{"compound": "melt-quenched amorphous (SiO₂)₀.₅₆(TiO₂)₀.₂₂(SrO)₀.₂₂", "method": "ML-HSE06", "remark": "a learned potential made the glass", "estimated Eg including tail states [eV]": 4.62}
{"compound": "melt-quenched amorphous Ge₂₅Sb₂₀Se₅₅ (at.%)", "method": "ML-HSE06", "remark": "a learned potential made the glass", "estimated energy gap excluding band tails [eV]": 1.84}
{"compound": "melt-quenched amorphous Ge₂₅Sb₂₁Te₃₁Se₂₃ (at.%)", "method": "ML-HSE06", "remark": "a learned potential made the glass", "estimated energy gap excluding band tails [eV]": 1.42}
{"compound": "melt-quenched amorphous Ge₂₁Si₁₄As₁₇Te₄₀Se₈ (at.%)", "method": "ML-HSE06", "remark": "a learned potential made the glass", "estimated energy gap excluding band tails [eV]": 1.52}